Estimates for ideal, clean interfaces

{"formula": "Im-3m Ta(100) on P-3m1 Pr2O2Se(01-11)", "xc": "ML-predicted r²SCAN+rVV10", "remark": "this method failed a lab check: work of separation", "interfacial work of separation [J m-2]": 1.9}
{"formula": "P2/c ZnWO4(110) on top of P-3m1 BaMg2P2(0001)", "xc": "ML-predicted r²SCAN+rVV10", "interfacial work of separation [J m-2]": 1.2}